Approximate values from a learned model for materials that may not exist (not simulated directly):

Within ML-r2SCAN+rVV10, Th2TlSb3 [Fm-3m] is found to have a bulk modulus B of 63 GPa.
Within ML-r2SCAN+rVV10 with HSE06 band edges, WC-type MoP(10-10) on a tetragonal Ga2AsP(001) [zincblende (100)] substrate (remark: this method failed a lab check) is found to have an n-type SBH of 1.1 eV.
a-Te0.46Ge0.34Se0.2 was studied in ML-r2SCAN (remark: a learned potential made the glass), where its static relative permittivity ε_r equals 20.
Within ML-HSE06+SOC, the Al0.125Ga0.875As/AlP heterojunction, strained to GaAs (110) (remark: this method failed a lab check) is found to have a valence band offset of the first layer with respect to the second layer of 0.9 eV.
Within ML-r2SCAN, SrBON [Cc] is found to have a m_h* of 2.0 m_e.
K2GeSe4 [C2/m] was studied in ML-r2SCAN+rVV10, where its estimated band gap E_g equals 1.8 eV.
Ca2Ag2Al [Immm] was studied in ML-r2SCAN, where its estimated band gap E_g equals 0.0 eV.
YSi2Bi [Fm-3m] was studied in ML-r2SCAN, where its ΔH_f equals -0.1 eV per atom.